* NiAl(110)–ML WS2 interface: ML-r2SCAN+rVV10 with HSE06 band edges (remark: this method failed a lab check) n-type barrier height 0.68 eV
* CrMn3CuO8 (C2/m, monoclinic): ML-r2SCAN+U mh* 2.40 m0
* melt-quenched amorphous TaAlON (28.7 at.% Ta, 2.5 at.% Al, 55 at.% O and 13.8 at.% N): ML-r2SCAN+rVV10 (remark: a learned potential made the glass) Young's modulus 115 GPa
* Sn3Na7Rb (Cmcm, orthorhombic): ML-r²SCAN G 9.8 GPa
* PdHf2O6 (P42/nmc, tetragonal): ML-HSE06 εs 26.3
* a-Co-Hf (22 at.% Hf, balance Co): ML-r²SCAN (remark: a learned potential made the glass; the modulus is about 15% above a fully relaxed glass's) Young's modulus 145 GPa
* Cu3Au(111) on La2SiO5(100) (X1 oxyorthosilicate structure): ML-r2SCAN+rVV10 with HSE06 band edges n-type barrier height 3.01 eV
* BaI2 (P-3m1): ML-HSE06+D3 E_f -1.97 eV/atom